compound  functional  density [g/cm³]
Si–Ta–Sc–O glass (21.9 at.% Si, 8.4 at.% Ta, 1.9 at.% Sc and 67.7 at.% O)  an ML model of a learned potential  3.52
Ge–Mg–Ti–O glass (18.9 at.% Ge, 15.8 at.% Mg, 3.9 at.% Ti and 61.4 at.% O)  an ML model of a learned potential  3.53
amorphous Sb53Al42La5 oxynitride with 15% N  an ML model of a learned potential  4.51
amorphous Ti56Si44 oxide  an ML model of a learned potential  3.10
MgSiTeSe glass (atomic ratio Mg:Si:Te:Se = 29:18:39:14)  an ML model of a learned potential  3.96
Sr–Sc–Si–O glass (25.5 at.% Sr, 12.7 at.% Sc, 5.7 at.% Si and 56 at.% O)  an ML model of a learned potential  4.03
GaSiAsSe glass (atomic ratio Ga:Si:As:Se = 4:4:9:83)  an ML model of a learned potential  4.06
La–Ta–Si–Sc–O glass (14.8 at.% La, 13.8 at.% Ta, 4 at.% Si, 1 at.% Sc and 66.3 at.% O)  an ML model of a learned potential  6.09